crystal & method & remark & work of separation [J m⁻²] \\
\hline
Pt(111)–Ti$_2$N(111) interface & ML-r²SCAN+rVV10 & this method failed a lab check & 4.41 \\